{"compound": "amorphous Hf54Si39Al7 oxynitride with 48% N", "method": "ML-r2SCAN", "remark": "a learned potential made the glass", "ε(0)": 15.5}